Formula & Space group & Case & Theory & Remark & Result \\
\hline
amorphous Na56Ir44 oxide & - & - & ML-r2SCAN+rVV10 & a learned potential made the glass & volumetric mass density 6.01 g cm⁻³ \\
largely disordered AgAu on amorphous HfO2 with 4.5 O/nm² between them & - & - & ML-DFT (r2SCAN) & a learned potential made the glass; this method failed a lab check & effective work function of the metal on the dielectric 6.18 eV \\
melt-quenched amorphous Se0.68Ge0.26Ga0.06 & - & - & ML-r2SCAN+D3 & a learned potential made the glass & formation energy -0.22 eV/atom \\
C15H14O4 & P-1, No. 2 & - & ML-hybrid DFT (HSE06) & - & predicted band gap 3.60 eV \\
melt-quenched amorphous Si0.61Ti0.23Sr0.11La0.05O1.86 & - & - & an ML model of a learned potential & - & volumetric mass density 3.00 g cm⁻³ \\
Cl6CsCu & P-1, No. 2 & - & ML-DFT (r2SCAN) & - & electronic part of the relative permittivity at the r²SCAN level 4.24 \\
P-6m2 TaN(10-11) on C2/m AlNbO4(110) & - & - & ML-r2SCAN+rVV10 with HSE06 band edges & this method failed a lab check & electron barrier height 0.60 eV \\
melt-quenched amorphous S0.88Se0.07Ge0.05 & - & - & ML-r2SCAN+rVV10 & a learned potential made the glass & volumetric mass density 2.26 g cm⁻³ \\
melt-quenched amorphous aluminum strontium silicon oxynitride (Sr/(Al+Sr+Si) = 0.15, Si/(Al+Sr+Si) = 0.13, N/(N+O) = 0.05) & - & - & ML-DFT (r2SCAN) & a learned potential made the glass & low-frequency dielectric constant 8.6 \\
strontium zirconate/sodium niobate on a (001) NaNbO3 substrate & - & - & an ML model of a dielectric-dependent hybrid+SOC & this method failed a lab check & valence band offset of SrZrO3 with respect to NaNbO3 -0.20 eV \\
CdSe & F-43m & Cd migration by the vacancy mechanism, charge: 2, path: the easiest & ML-r2SCAN on a learned potential's paths & - & migration energy ΔEm 0.88 eV \\
Au4InPdSr(100) & I-4m2, No. 119 & - & ML-DFT (r2SCAN) & - & surface energy σ 0.80 J/m² \\